Estimated by a model fitted to DFT

monoclinic HfO2 (P21/c), Lu on Hf's site next to interstitial Fe; ML-estimated DFT-HSE06 (remark: shallow levels aren't counted); transition level above valence band (-1/-2) 5.59 eV